Surrogate-model predictions

When interstitial Cu next to interstitial Fe in diamond cubic Si (space group Fd-3m) is calculated with ML-predicted hybrid DFT (HSE06), the pair binding energy for neutral pair from neutral constituents (> 0 is attractive) is 0.42 eV. We ran ML-predicted hybrid DFT (HSE06) on the W–H complex (W_Hf–H_i) in o-hafnium oxide (space group Pca21, no. 29) and found that its pair binding energy for (W_Hf–H_i)³⁺ from W_Hf²⁺ + H_i⁺ (> 0 is attractive) is -0.07 eV. When the Fe–La complex (Fe_Ga–La_Ga) in wurtzite gallium nitride is calculated with surrogate hybrid DFT (HSE06), the pair binding energy for E_F at the CBM (> 0 is attractive) is 0.18 eV. We ran ML-hybrid DFT (HSE06) on the O–Na complex (O_C–Na_i) in 4H-silicon carbide and found that its pair binding energy for neutral pair from neutral constituents (> 0 is attractive) is 1.01 eV.